Estimates, from a fitted model

Columns: ML-estimated volume per atom [Å^3]; ML-estimated hardness [GPa]
tetragonal Cu2SrGe0.93Sn0.07Se4 (#121) 24 2.41
KLa5S2Cl10 27 1.77
Cs4GeTe4 46 0.88
Mn3FeN 11.3 8.5
Ca2P3Pb3ClO12 14.5 3.18
Rb2CaP4O12 15.7 3.52
K2Gd2Sb2S9 26 1.59
Co8Bi8HS 18.7 3.28
Li2TlTe2 27 0.85
NdAg4Cd2 20 2.47
Nb4B3N2 10.5 24.2
RbCl2C3BrO3 20 1.23
Sr2YInSe5 28 2.44
BaZnP2RuO9 12.9 6.8
Cs3Ta6N11 16.6 10.8
Rb2OsF6 16.5 2.07
GaAg3Sb2 21 1.87
K2GaTe2 36 1.04
LaMgNi 23 3.42
MnSnC6S2N6Se5 23 1.70
Si2Hg2Se5 26 1.25
H5PbHf2SIN6 14.5 2.32
NbMg2 20 2.68
Dy1.8Ce0.2Be2GeO7 11.2 11.3
NdZnPt 21 4.50
Ba2SnTe3F2 29 1.84
PrCo2Bi2SbTe3 25 2.95
Sr3Ca2IrW2O13 13.1 7.2
monoclinic CsEuSe4O12 (#14) 16.4 3.49
H3ClO 12.0 0.50
Ag10Ge0.3C5.7O 16.2 2.94
Au7(PO4)6 14.1 4.96